SiO2 (10-10) [P3221] with a NaCl (100) [Fm-3m] overlayer
functional: ML-r2SCAN+rVV10
remark: this method failed a lab check
interfacial work of separation: 1.08 J/m2

amorphous Dy0.8Si0.2O1.6 on 4H-SiC
functional: ML-r2SCAN with hybrid band edges
remark: a learned potential made the glass; this method failed a lab check; 4f levels left out
CBM of Dy0.8Si0.2O1.6 relative to 4H-SiC: 0.64 eV

Rb2Si3O7 (R-3m)
functional: ML-HSE06
electronic dielectric constant: 2.72

Pnma TiSi(001) on P-4m2 CdZnTe2(112) [zincblende (110)]
functional: ML-r2SCAN+rVV10 with HSE06 band edges
remark: this method failed a lab check
n-type barrier height: 0.60 eV

BaTiO3/LaGa0.25Sc0.75O3 on YScO3(001)
functional: an ML model of a dielectric-dependent hybrid + spin-orbit coupling
remark: this method failed a lab check
VBM of BaTiO3 relative to LaGa0.25Sc0.75O3: 0.28 eV

PuSe2Br (Cmcm)
functional: ML-HSE06
predicted energy band gap: 0.00 eV

CdAm2O4 (I4/mmm), (001) slab
functional: an ML model of the study of adsorption in HSE06 (starting from r2SCAN's structures)
hydrogen adsorption energy calculated with the HSE06 hybrid functional: -0.41 eV

NpSbBr10 (P21/c)
functional: ML-r2SCAN+rVV10
me*: 3.0 m₀

CsNaSiF6 (P312)
functional: ML-r2SCAN
hole effective mass: 27.3 m₀

Sn (elemental tin) (R-3m), dilute Zr impurity
functional: ML-r2SCAN+rVV10
ΔH_sol (elemental solute reference): 1.07 eV

P63/mmc BaAgP(10-12) on Fm-3m K2Se(110), fit 2
functional: ML-r2SCAN+rVV10 with HSE06 band edges
VBM of BaAgP relative to K2Se: 2.24 eV

CaAl2O4 (calcium monoaluminate) (P4122)
functional: ML-r2SCAN
electronic dielectric constant: 3.14

In0.8125Al0.1875As0.625P0.375/In0.375Ga0.625As0.25P0.75 heterojunction grown on In0.375Al0.625As(001)
functional: ML-HSE06 + spin-orbit coupling
remark: this method failed a lab check
VBM of In0.8125Al0.1875As0.625P0.375 relative to In0.375Ga0.625As0.25P0.75: 0.01 eV

a-Ga7Sb38Se37S18 (at.%)
functional: ML-r2SCAN+D3
remark: a learned potential made the glass
formation energy: -0.26 eV/atom

Ti2MnSr3O9 (P21)
functional: ML-r2SCAN
G: 112 GPa

Y4Te3Se4 (C2/m)
functional: ML-r2SCAN+rVV10
remark: without LO-TO splitting
highest Γ-point phonon frequency: 222 cm⁻¹

AgMgInTe3 (Cm), (010) surface
functional: ML-r2SCAN+rVV10
surface energy γ: 0.40 J/m2

HfS2 (0001) [P-3m1] with a CdSe (0001)A [P63mc] overlayer
functional: ML-r2SCAN+rVV10
remark: this method failed a lab check
interfacial work of separation: 0.27 J/m2

NpI2Br (C2/m)
functional: ML-r2SCAN+rVV10
G: 7.9 GPa

MoCr2Cu5O8 (C2/m)
functional: ML-r2SCAN+U
bulk modulus: 148 GPa

amorphous Ge17Sb7Te60Ga16
functional: ML-r2SCAN with HSE06's shift
remark: a learned potential made the glass; this method failed a lab check
predicted Tauc gap: 0.64 eV

ordered CaSe0.5S0.5 (P-4m2), selenium diffusion via vacancies, ion charge: 2, path: the easiest
functional: ML-HSE06 on a learned potential's paths
diffusion energy barrier: 1.36 eV

Ca (111) [Fm-3m]/Sr2In2O5 (100) [Ima2]
functional: ML-r2SCAN+rVV10 with HSE06 band edges
remark: this method failed a lab check
n-type barrier height: -0.15 eV

SrFe5O7F3 (Cmc21)
functional: ML-r2SCAN
static dielectric constant κ: 17.7